Ge2CSe2 [R-3m, #166] by ML-rev-vdW-DF2 => estimated band-gap energy 0.00 eV
Sr7Al3N2 [Cmmm] by ML-r2SCAN => estimated band-gap energy 0.00 eV
Ta16Cu4As17 [P-3m1] by ML-r2SCAN => estimated band-gap energy 0.00 eV
Sc2ZrTe2 [I4/mmm, #139] by ML-r²SCAN+rVV10 => estimated band-gap energy 0.00 eV